crystal, space group, system, functional, E_m [eV]
Ti3Si, "P-4m2, no. 115", "titanium interstitial migration, path: the easiest", ML-r2SCAN on a learned potential's paths, 0.22
Ba2YGaTe5, Cmc21, "Y migration by the interstitial mechanism, charge: 1, path: the easiest", ML-r2SCAN on a learned potential's paths, 1.09
Au7ZnAs2, I4/mmm, "Au migration by the vacancy mechanism, path: the easiest", ML-r2SCAN on a learned potential's paths, 0.33
ZrAs, I41md, "As migration by the interstitial mechanism, path: the easiest", ML-r2SCAN on a learned potential's paths, 0.66
BaHfTe2, "R-3, no. 148", "barium interstitial migration, ion charge: 2, path: the easiest", ML-r2SCAN on a learned potential's paths, 0.51
zinc silicon diphosphide, "Pna21, no. 33", "zinc interstitial migration, ion charge: 2, path: the easiest", ML-r2SCAN on a learned potential's paths, 0.36
GaFe2CuO6, Pmna, "Cu migration by the vacancy mechanism, charge: 2, path: the easiest", ML-r2SCAN on a learned potential's paths, 1.64
Y5Al8, "I-43m, no. 217", "aluminum vacancy (V_Al) diffusion, path: the easiest", ML-r2SCAN on a learned potential's paths, 0.75